These calculated values have been blurred a little, so none is exact.

The valence-band offset (Lu2WO6 minus TcP3) obtained with approximate r2SCAN+rVV10 with HSE06 band edges for monoclinic Lu2WO6(101) on orthorhombic TcP3(100) is -3.2 eV.
Approximate r2SCAN+rVV10 with HSE06 band edges valence-band offset (Cs2PtC2 minus RbAlF4) for trigonal Cs2PtC2(11-20) on tetragonal RbAlF4(001): about 7.31 eV.
The approximate r2SCAN+rVV10 with HSE06 band edges value of the valence-band offset (InVO4 minus CrI3) for CrVO4-type InVO4(010) on low-temperature CrI3(0001) is about -3.98 eV.
For P-3m1 TiS2(0001) on P42/mnm MgF2(110), we find the approximate r2SCAN+rVV10 with HSE06 band edges valence-band offset (TiS2 minus MgF2) to be 5.31 eV.
The valence-band offset (CdS minus CdSiAs2) obtained with approximate r2SCAN+rVV10 with HSE06 band edges for cubic CdS(110) on tetragonal CdSiAs2(101) is -1.2 eV.
The approximate r2SCAN+rVV10 with HSE06 band edges number for the valence-band offset (LaVO4 minus GeO2) of monazite-type LaVO4(011) on tetragonal GeO2(101) is -0.8 eV.
The valence-band offset (BaTiF6 minus CdS) that approximate r2SCAN+rVV10 with HSE06 band edges assigns to R-3m BaTiF6(01-12) on F-43m CdS(110) is -3.9 eV.
As for orthorhombic Bi2TeO6(010) on cubic AlP(100), the valence-band offset (Bi2TeO6 minus AlP) with approximate r2SCAN+rVV10 with HSE06 band edges comes out at -1.71 eV.
Question: For orthorhombic perovskite YScO3(100) on orthorhombic HfGeTe4(010), what is the valence-band offset (YScO3 minus HfGeTe4) in approximate r2SCAN+rVV10 with HSE06 band edges? Answer: about -2.5 eV.
For a system consisting of rhombohedral Sb2Te3(0001) on cubic InP(111)B, the approximate r2SCAN+rVV10 with HSE06 band edges valence-band offset (Sb2Te3 minus InP) is 0.0 eV.
If approximate r2SCAN+rVV10 with HSE06 band edges is used for cubic ZnSe(110) on hexagonal Si3N4(10-10), the resulting valence-band offset (ZnSe minus Si3N4) is 0.5 eV.
